CaPdRhAs2 (P4/nmm) / ML-r²SCAN / bulk modulus (K) 114 GPa